Estimated by a model fitted to DFT

polar orthorhombic HfO2, interstitial Cr beside Y substituting for Hf by surrogate HSE06 (remark: shallow levels aren't counted) → thermodynamic +3/+2 level above the valence band 1.4 eV